Machine-learning estimates, not calculations

PdGa (100) on a NbAs (103) substrate by ML-predicted r²SCAN+rVV10 => ideal work of separation 1.7 J/m^2
TaN (101̄0) [P6̄m2] on a K₂S₃ (010) substrate by ML-predicted r²SCAN+rVV10 (remark: this method failed a lab check: work of separation) => ideal work of separation 0.61 J/m^2
NiSi₂ (110) on a FeAl₆ (001) substrate by ML-predicted r²SCAN+rVV10 => ideal work of separation 1.89 J/m^2
Mo₃Si (110) on a CrO₂ (100) substrate by ML-predicted r²SCAN+rVV10 => ideal work of separation 3.13 J/m^2
Pt₃Si (101̄) on a ZrOS (110) substrate by ML-predicted r²SCAN+rVV10 (remark: this method failed a lab check: work of separation) => ideal work of separation 1.63 J/m^2
Pd₃Te₂ (010) on a CuAu₃ (110) substrate by ML-predicted r²SCAN+rVV10 => ideal work of separation 2.19 J/m^2
Zr₅Te₆ (101̄1) on a NbAs (101) substrate by ML-predicted r²SCAN+rVV10 => ideal work of separation 1.57 J/m^2
ZrRh₃ (100) on a Pd (100) substrate by ML-predicted r²SCAN+rVV10 => ideal work of separation 5.28 J/m^2